Estimated by a model fitted to DFT

Sn on the La sublattice next to a single O atom replacing La in hexagonal La2O3 (P-3m1) was studied in estimated HSE06 (remark: shallow levels aren't counted), where its +4/+3 level, VBM-referenced equals 0.66 eV.